Machine-learning estimates (not first-principles results).

At the ML-r2SCAN level, Cs₄PbU₃O₁₂ (Im3̄m, #229) shows an incompressibility of 103 GPa.
According to ML-r2SCAN, Zn₇Rh₂In₂ (Immm, #71) has a bare plasma frequency ω_pl of 4.9 eV.
According to ML-r2SCAN+rVV10 with HSE06 band edges, Pm-3m PbTiO3(100) on Fm-3m GeTe(111) has a valence band offset ΔE_v (positive if lower in the substrate) of -2.4 eV.
At the ML-r2SCAN level, LaRhGeBr (P4/nmm, #129) shows a predicted electronic band gap of 0.0 eV.
At the ML-r2SCAN level, Cs₂W₃O₉(SO₃) (C2/m, #12) shows an electron effective mass m* of 2.1 m₀.
According to ML-r2SCAN, the (001) surface of MnFe8 (I4/mmm) has a work function Φ of 3.8 eV.
According to ML-r2SCAN, AgCd₂GaS₄ (112) (I4̄2m, #121) has a surface energy per unit area of 0.5 J/m^2.
At the ML-r2SCAN with HSE06 band edges level, Ga vacancy in Ca4Zn3Ga2Ag2P2S16 (P1) (remark: further charges may be stable) shows an ε(0/+) − E_v of 0.8 eV.
According to ML-r2SCAN, a SbW gate on Al₂O₃ (remark: a learned potential made the glass) has an unrelaxed interfacial separation energy per unit area of 0.2 J/m^2.
At the ML-r2SCAN level, a stack with a mixed oxide of protactinium (75%) and vanadium (25%) between amorphous SiO₂ and amorphous HfO₂ (remark: a learned potential made the glass; this method failed a lab check; the HfO2 is largely crystalline) shows a threshold voltage shift of -0.26 V.
At the ML-r2SCAN level, amorphous Al84Si10Na6 oxide (remark: a learned potential made the glass) shows a static k value of 8.
At the ML-r2SCAN level, Cr26Se (Im-3m) shows an incompressibility of 93 GPa.
According to ML-r2SCAN+rVV10, Li₃LaCe₂S₆ (C2/m, #12) has an electron effective mass m* of 1.0 m₀.
At the ML-HSE06 level, Y₀.₄₈Sc₀.₃₆Mg₀.₁₆O₁.₄₂ glass (remark: a learned potential made the glass) shows a predicted electronic gap counting tail states of 4.9 eV.
According to ML-r2SCAN+D3, Ge₀.₁₂Si₀.₁₃Te₀.₁₃S₀.₆₂ glass (remark: a learned potential made the glass) has an E_form of -0.3 eV/atom.
According to ML-r2SCAN, RbSnSb (C222₁, #20) has a clamped-ion permittivity ε_∞ computed with the r2SCAN functional of 11.